Surrogate-model predictions

| Compound | Method | Remark | Work of separation [J/m^2] |
|---|---|---|---|
| film of tetragonal Ta3B2(110) on cubic AlP(110) | ML-r2SCAN+rVV10 | this method failed a lab check: work of separation | 2.89 |
| film of hcp Os(0001) on cubic Rb2S(111) | ML-r2SCAN+rVV10 | this method failed a lab check: work of separation | 0.54 |
| film of cubic Mo3Ga(110) on pyrochlore Bi2Ir2O7(110) | ML-r2SCAN+rVV10 | - | 4.09 |
| film of cubic MgAg(110) on hexagonal TaB2(10-12) | ML-r2SCAN+rVV10 | - | 2.39 |
| film of tetragonal ScPO4(110) on orthorhombic RuGa2(010) | ML-r2SCAN+rVV10 | - | 0.48 |
| Zn(0001) in contact with HfC(110) | ML-r2SCAN+rVV10 | this method has passed no lab check, and failed one on pairs that react | 3.09 |
| film of orthorhombic Co2Si(001) on fcc Pt(111) | ML-r2SCAN+rVV10 | - | 4.41 |
| Mg(0001) in contact with Ta2O5(111) | ML-r2SCAN+rVV10 | this method failed a lab check: a work of adhesion's change between two substrates | 1.08 |
| film of trigonal BaMg2As2(10-11) on cubic C(111) | ML-r2SCAN+rVV10 | - | 1.2 |
| film of hexagonal Ru7B3(10-10) on tetragonal MoO2(100) | ML-r2SCAN+rVV10 | - | 1.84 |
| Im-3m V(100) on I-42d CdSnAs2(100) | ML-r2SCAN+rVV10 | this method failed a lab check: work of separation | 2.7 |
| film of tetragonal CoPt(100) on hexagonal ZrB2(11-20) | ML-r2SCAN+rVV10 | - | 4.88 |
| film of rhombohedral MgCN2(01-12) on chalcopyrite MgGeAs2(100) | ML-r2SCAN+rVV10 | - | 0.5 |
| film of rock-salt ThSe(100) on trirutile ZnSb2O6(100) | ML-r2SCAN+rVV10 | this method failed a lab check: work of separation | 4 |
| film of rock-salt LiF(100) on trigonal SnSe2(0001) | ML-r2SCAN+rVV10 | - | 0.22 |
| film of hexagonal Hf(0001) on tetragonal TaP(001) | ML-r2SCAN+rVV10 | - | 4.76 |